Formula	Symmetry	Case	Theory	IP [eV]
Cs2Te2S	Pnma	(201) surface	ML-r²SCAN	3.92
rhombohedral Li3Ca8Cu2Si4I2Cl3	R-3m	(0001) surface plane	ML-r²SCAN+rVV10	3.27
triclinic Ba7Zn7Ga4Se10O10	P-1	(-212) surface plane	ML-r²SCAN+U	4.91
BaRaS2	C2/c	(130) surface	ML-r²SCAN	4.24
Pt2GeO6	P-31m	(0001) surface	ML-r²SCAN	7.25
monoclinic Ge2MoO6	P21/c	(11-2) surface plane	ML-r²SCAN+U	6.32
monoclinic Li2SnS3	C2/c	(13-3) surface plane	ML-r²SCAN	6.06
rhombohedral MgLa2S2Se2	R-3m	(01-15) surface plane	ML-r²SCAN+rVV10	5.47
TlBrCl4	Fddd	(011) surface	ML-r²SCAN	7.37
KZn2(BO3)At2	P21/m	(001) surface	ML-r²SCAN	5.47
GaVSiO5	Pnma	(011) surface	ML-r²SCAN	5.55
PaO(AlO3)	P-1	(100) surface	ML-r²SCAN+rVV10	7.13
monoclinic CuGa2Cl4	P21/c	(11-2) surface plane	ML-r²SCAN+rVV10	5.94
KLiTe	P4/nmm	(001) surface	ML-r²SCAN	3.17
Ag3CuTeSe	I213	(110) surface	ML-r²SCAN+rVV10	5.02
monoclinic EuI3O9	P21/c	(11-2) surface plane	ML-r²SCAN	7.06